ML-DFT (r2SCAN) gives Al3Ni in R-3m a bulk modulus of 115 GPa.